Estimates only: a machine-learned model predicted what each named method would give, and no value below is a calculation or measurement. Some random noise has been added.

In this work, the complex binding energy (neutral pair from neutral constituents, energy cost of separating the pair) for Va_O-Cl_O in rock-salt magnesium oxide at the ML-HSE06 hybrid DFT level is 0.41 eV.
Turning to the Ti interstitial at the interface between TaCr2 and Si(111) (remark: an idealized interface), the ML-r2SCAN meta-GGA segregation energy (minimum dopant energy over interface sites minus its energy within the semiconductor) amounts to -2.52 eV.
In the case of a vacant La site paired with Y incorporated on the La sublattice in hexagonal La$_2$O$_3$, the pair binding energy for neutral pair from neutral constituents (isolated defects minus complex) from ML-HSE06 hybrid DFT is -0.34 eV.
The ML-r2SCAN meta-GGA prediction for the relaxed work of separation of Mg(0001) deposited over 9.2 atoms of B per square nanometre on V-ended V3Si(001) (remark: not checked against measurements) is 2.39 J/m^2.
The value we adopt for the ML-r2SCAN meta-GGA best-site segregation energy of Al at an interstitial site located at the Ge(111)/LaPt5 (relaxed from COD 1523073) boundary (remark: an idealized interface) is -3.1 eV.
We report the ML-HSE06 hybrid DFT defect-defect binding energy for the Al adatom directly beside the S adatom in 1L-WS2 (remark: all defects neutral) as about 3.0 eV.
In the case of Sn on the Si sublattice at the interface of Si(100) with an overlayer of LaCu2 (remark: an idealized interface), the segregation energy per atom (most stable interface position minus a position inside the semiconductor) from ML-r2SCAN meta-GGA is -0.50 eV.
The interstitial detachment energy (cost of moving the added interstitial far from the cluster, all species neutral) obtained with ML-HSE06 hybrid DFT for a single As3V defect in Si-I with the Li_i defect attached is 2.2 eV.
